# A fitted model's guesses for materials that may not exist

Compound & Symmetry & Functional & Debye temperature (Θ$_{D}$) [K] \\
\hline
SrIrTe & P4$_{2}$/mmc & ML-r²SCAN & 217 \\
NbTi$_{4}$Se$_{8}$ & C2/m & ML-r²SCAN & 329 \\
SrCu3Si2 & P6/mmm & ML-r²SCAN & 388 \\
Dy$_{3}$Al$_{2}$Si$_{3}$ & Cmcm & ML-r²SCAN & 371 \\
La$_{8}$CuSb$_{5}$ & I-4 & ML-r2SCAN+rVV10 & 211 \\
CaPt3Sn4O12 & Im-3 & ML-r2SCAN+U & 426 \\
HfNi$_{2}$Zn & Fm-3m & ML-r²SCAN & 307 \\
AlInGaO$_{4}$ & Pbcn & ML-r²SCAN & 509 \\
VAgAl$_{2}$ & P4/mmm & ML-r²SCAN & 445 \\
BaPt$_{2}$Sn$_{9}$ & I4$_{1}$/amd & ML-r²SCAN & 171 \\
CuInZrSeS$_{2}$ & P-4 & ML-r²SCAN & 246 \\
Y2NbCuO12 & P-1 & ML-r2SCAN+U & 390 \\
Ce$_{32}$Al$_{24}$Zn$_{7}$In & Cmm2 & ML-r²SCAN & 274 \\
Ti6GeN & R-3m & ML-r²SCAN & 505 \\
C10F10Br2As2N2 & P-1 & ML-r2SCAN+rVV10 & 187 \\
SrCrP2IrPd9 & I-4m2 & ML-r²SCAN & 295 \\
Fe$_{6}$CO$_{2}$N$_{2}$ & C2/m & ML-r²SCAN & 530 \\
Al15Ga2CoNi4 & Pmn21 & ML-r²SCAN & 541 \\
Si$_{3}$Pt$_{20}$Rh$_{5}$W & P2$_{1}$ & ML-r²SCAN & 280 \\
Y$_{4}$Bi$_{2}$C$_{3}$Te$_{3}$ & C2/c & ML-r²SCAN & 263 \\
Ge$_{5}$TeSe$_{4}$ & Pm & ML-r²SCAN & 226 \\
Ta2Rh2InSb & I-42d & ML-r²SCAN & 314 \\
Fe$_{4}$CaB$_{3}$N$_{6}$ & Im-3m & ML-r²SCAN & 630 \\
YNi$_{2}$Si$_{3}$ & I4/mmm & ML-r²SCAN & 527 \\
Ta$_{12}$Al$_{8}$In$_{3}$Fe$_{6}$Co$_{17}$ & P-43n & ML-r²SCAN & 442 \\
Na$_{5}$VO$_{2}$S & P4/mmm & ML-r²SCAN & 365 \\
Ba$_{2}$SrCu$_{2}$ & P4/mbm & ML-r²SCAN & 149 \\
HfSnSe3 & Pnma & ML-r2SCAN+rVV10 & 181 \\
Fe$_{22}$Co$_{29}$SiGe$_{7}$ & I4/mmm & ML-r²SCAN & 530 \\
BaSnF6 & Cmme & ML-r²SCAN & 280 \\
BaGa2CuAgAs2Pb2 & P4/nmm, no. 129 & ML-r2SCAN+rVV10 & 189 \\
Y$_{2}$USnO$_{8}$ & P2$_{1}$/c & ML-r²SCAN & 442 \\